Surrogate-model predictions

## HfO2 (Pca21), F_O-Ni_i pair
ML-predicted HSE06 results
binding energy (positive if they attract) (F_O(-1) + Ni_i(-2) → F_O–Ni_i(-3)): 0.97 eV

## θ-Al2O3, F atom at an interstitial site, q = +1
estimated r2SCAN results
migration barrier: 1.29 eV